WMo2Bi6O18 (C2/c)
functional: ML-r²SCAN
ΔE_f: -1.76 eV per atom

bilayer of FeAsS3
functional: ML-r2SCAN+rVV10
remark: this method failed a lab check
work of separation: 0.290 J/m^2

Au(111)/1L PtSe2
functional: ML-r2SCAN+rVV10
work per unit area to rigidly separate the interface: 0.80 J/m^2

SbTeBr (Pnma), carriers: electrons
functional: ML-HSE06 with spin-orbit coupling where it matters, over all directions
electron band mass: 0.31 m₀

AgGa8 (I4/mmm), (411) surface
functional: ML-r²SCAN
workfunction: 4.21 eV

amorphous B1O1.09N0.27 on 4H-SiC
functional: ML-r2SCAN with hybrid band edges
remark: a learned potential made the glass; this method failed a lab check
CBO (B1O1.09N0.27 relative to 4H-SiC): 3.52 eV

non-crystalline (HfO2)0.667(Al2O3)0.293(Ta2O5)0.04
functional: ML-r²SCAN
remark: a learned potential made the glass
zero-frequency dielectric constant: 14.8

amorphous K76Ti24 oxide
functional: ML-r2SCAN+rVV10
remark: a learned potential made the glass
per-atom formation energy: -2.37 eV per atom

CuYSrS3 (Cmcm), pair of Sr_Cu and Cu_Sr antisite defects, charge: 0
functional: ML-r2SCAN+rVV10
E_f (close antisite pair): 4.71 eV

In2FeSiSe6 (P-4), (101) surface, from the bulk band edges
functional: ML-HSE
VBM depth below vacuum: 6.27 eV

SnInPd4La2 (P-3m1)
functional: ML-r²SCAN
shear modulus: 30.9 GPa

NbScAc2O7 (Immm)
functional: ML-r²SCAN
remark: without LO-TO splitting
highest-frequency Γ mode without LO–TO splitting: 801 cm^-1

Hf2Pd contact to diamond(001)
functional: ML-r2SCAN with HSE06 band edges
remark: this method failed a lab check
Schottky barrier to the conduction band: 3.93 eV

Pbam Y4C5(010) on Pm-3m HfRu(111)
functional: ML-r2SCAN+rVV10
remark: this method failed a lab check
work of separation: 3.98 J/m^2

non-crystalline Si42Te17Se41
functional: ML-r2SCAN with HSE06's shift
remark: a learned potential made the glass; this method failed a lab check
predicted optical band gap E_g from the Tauc plot: 1.87 eV

CdCN2(11-20) with a Sr2Sn(001) overlayer
functional: ML-r2SCAN+rVV10 with HSE06 band edges
valence band offset of Sr2Sn with respect to CdCN2: 2.29 eV

TiW(100) [bcc (100)]/BAs(100) interface
functional: ML-r2SCAN+rVV10 with HSE06 band edges
remark: this method failed a lab check
Schottky barrier to the conduction band: 1.17 eV

Al6Sc5Ba6Br3O21 (P-1)
functional: ML-r²SCAN
hole effective mass m_h*: 5.6 m₀

LiCl·2H2O (P2_1/c)
functional: ML-r2SCAN+rVV10
bulk modulus B: 21.1 GPa

crystalline AlN in contact with a-ZrO2, with 2 interfacial O atoms per nm²
functional: ML-r²SCAN
remark: a learned potential made the glass
unrelaxed W_ad: 4.12 J/m^2

Co5ScSi2 (P4/mmm), (201) surface
functional: ML-r²SCAN
E_surf: 2.04 J/m^2

WSiS4 (P-3m1), W vacancy
functional: ML-r2SCAN+rVV10 with HSE06 band edges
remark: further charges may be stable
(0/-) level relative to the valence band maximum: 0.49 eV

Pt3Cr in contact with a-ZrO2
functional: ML-r²SCAN
remark: a learned potential made the glass
unrelaxed W_ad: 2.10 J/m^2

Ge in hcp Co at 650 K
functional: ML-r²SCAN
Gibbs energy of GB segregation: -0.28 eV